1. BaMnGe2O7 (Cmcm): ML-r2SCAN+U and HSE06 ε(0) 11
2. VWInO6 (P42nm): ML-r2SCAN+U and HSE06 ε(0) 31
3. InMgAgTe3 (C2221): ML-DFT-r2SCAN ε(0) 10
4. YbLi2GeOS3 (Cm): ML-DFT-r2SCAN ε(0) 12
5. Al2Te2S (Pmmn): ML-r2SCAN and r2SCAN+rVV10 ε(0) 8
6. BaAg2GeSeS3 (P1): ML-r2SCAN and r2SCAN+rVV10 ε(0) 12
7. Li8USe6 (R-3): ML-HSEsol ε(0) 10
8. NaPbScF6 (P-31c): ML-r2SCAN and HSE06 ε(0) 13